Output of a DFT surrogate (not simulated directly).

copper yttrium sulfide CuYS$_{2}$ (P3m1, #156), copper monovacancy (V$_\text{Cu}$); ML-HSE06 (remark: further charges may be stable); (0/−1) defect level above the top of the valence band 0.04 eV
amorphous Sb26Ge24Si4S46; ML-r2SCAN+D3 (remark: a learned potential made the glass); formation energy -0.18 eV/atom
junction between BaHf$_{0.75}$Ti$_{0.25}$O$_{3}$ and BaSnO$_{3}$ on a (001) KNbO$_{3}$ substrate; an ML model of a dielectric-dependent hybrid with spin–orbit coupling (remark: this method failed a lab check); VBO (first layer relative to the second layer) 0.35 eV
La4NdRu4As2Ba2O6 (I4/mmm); ML-PBEsol; room-temperature resistivity 35.9 micro-ohm cm
Ca3In2Si3O12 (Ia-3d), N on In's site; ML-HSE06 (remark: further charges may be stable); (0/−1) defect level above the top of the valence band 3.54 eV
Fm-3m Co2MnAl(111) on P4/nmm Bi2OS2(001); ML-r2SCAN+rVV10 (remark: this method failed a lab check); work of separation per unit area 2.47 J m-2
Bi2 Ga5 Ir3 Mg1 Y8 (Amm2, #38); ML-r²SCAN; E$_{f}$ -0.81 eV/atom
monolayer ZrS2 on Pd(110); ML-r2SCAN+rVV10 with HSE06 band edges (remark: this method failed a lab check); electron Schottky barrier 0.61 eV
rubidium protactinium neptunium nitride Rb$_{3}$Pa$_{2}$NpN$_{6}$ (P-1, #2); ML-HSE06; estimated band gap 2.32 eV
Mg-Rh compound Mg$_{5}$Rh$_{2}$ (P6$_{3}$/mmc, #194), (10-10) surface plane; ML-PBEsol; surface energy σ 1.12 J m-2
amorphous 23.6In$_{2}$O$_{3}$–34.7WO$_{3}$–15.3Ga$_{2}$O$_{3}$–26.4SnO$_{2}$ (mol%); ML-r2SCAN with HSE06's shift (remark: a learned potential made the glass; this method failed a lab check); estimated band gap energy by the Tauc method 3.64 eV
a-Ge$_{66}$Te$_{25}$Si$_{9}$; ML-r2SCAN+rVV10 (remark: a learned potential made the glass); density (d) 5.16 g/cc
amorphous Si96Ta4 oxynitride with 28% N; ML-r2SCAN+rVV10 (remark: a learned potential made the glass); Young's modulus 111 GPa
Fm-3m Cs2PbCl6(110) on Pnma SrHfO3(001), fit 2; ML-r2SCAN+rVV10 with HSE06 band edges; VBO (film relative to the substrate) -1.10 eV
Sc-Mn compound ScMn$_{2}$ (Fd-3m, #227); ML-r²SCAN; room-temperature resistivity 58 micro-ohm cm
Ca1 La2 Rh4 Y2 Zn1(0 0 1) (P4/mmm, #123); ML-r²SCAN; surface energy σ 0.62 J m-2